Machine-learning estimates (not calculations)

an ML model of a dielectric-dependent hybrid+SOC gives SrHf0.5Ti0.5O3/LaScO3 on AgNb0.75Sb0.25O3(001) (remark: this method failed a lab check) a valence band offset of the first layer with respect to the second layer of -0.21 eV. ML-r2SCAN+rVV10 gives Ti (0001) on a Mo2C (111) (ζ-Fe2N structure) substrate (remark: this method failed a lab check) a work of interfacial separation per unit area of 4.79 J m⁻². ML-r2SCAN+rVV10 predicts that C14H20CoCuSb4O12 (space group P-1, No. 2) has an effective mass of electrons of 11.2 mₑ. ML-r2SCAN+rVV10 with HSE06 band edges gives P213 CoSi(110) on Pnma Sb2Se3(100) (remark: this method failed a lab check) a barrier height Φ_Bn of 0.50 eV. ML-DFT (r2SCAN) gives SrGa2O4 (space group P63) an effective mass of electrons of 0.38 mₑ. ML-r2SCAN+rVV10 with HSE06 band edges gives Al (111) on a SrHfO3 (001) (orthorhombic perovskite structure) substrate a barrier height Φ_Bn of 1.36 eV. ML-r2SCAN+rVV10 predicts that Br4 Cl2 Cs2 Ti1 (space group C2/m, No. 12) has a predicted band-gap energy of 1.85 eV. ML-r2SCAN+rVV10 gives As1 Rb3 Se4 (space group Pnma, No. 62) a directionally averaged lattice thermal conductivity κ_l at room temperature for a monoisotopic composition (Peierls–Boltzmann equation, r2SCAN) of 0.34 W m-1 K-1.